amorphous In0.57Ga0.26Sn0.17O1.585 was studied in ML-DFT (r2SCAN) (remark: a learned potential made the glass), where its static dielectric constant equals 14.9.
Within ML-DFT (r2SCAN), amorphous Mg69Nb18Si13 oxide (remark: a learned potential made the glass) is found to have a static dielectric constant of 12.2.
amorphous Zr0.52Hf0.36La0.12O1.94 was studied in ML-DFT (r2SCAN) (remark: a learned potential made the glass), where its static dielectric constant equals 22.4.
amorphous Hf0.59Sn0.24In0.1Si0.07O1.95 was studied in ML-DFT (r2SCAN) (remark: a learned potential made the glass), where its static dielectric constant equals 16.2.
amorphous Hf0.53Al0.36Si0.11O1.82 was studied in ML-DFT (r2SCAN) (remark: a learned potential made the glass), where its static dielectric constant equals 13.4.
amorphous Si45Al43Hf12 oxide was studied in ML-DFT (r2SCAN) (remark: a learned potential made the glass), where its static dielectric constant equals 6.75.
Within ML-DFT (r2SCAN), amorphous As8Sb17Se64Si11 (remark: a learned potential made the glass) is found to have a static dielectric constant of 13.0.
Within ML-DFT (r2SCAN), amorphous Si0.25C0.35N0.4 (3.314 g/cc) (remark: a learned potential made the glass) is found to have a static dielectric constant of 10.0.
Within ML-DFT (r2SCAN), amorphous Ge0.72Ga0.19W0.09O1.995 (remark: a learned potential made the glass) is found to have a static dielectric constant of 6.70.
amorphous Ta0.96Hf0.04O2.48 was studied in ML-DFT (r2SCAN) (remark: a learned potential made the glass), where its static dielectric constant equals 19.2.
Within ML-DFT (r2SCAN), amorphous In0.41Zn0.39Ga0.2O1.305 (remark: a learned potential made the glass) is found to have a static dielectric constant of 14.1.
amorphous Te0.46B0.42P0.12O1.85 was studied in ML-DFT (r2SCAN) (remark: a learned potential made the glass), where its static dielectric constant equals 12.1.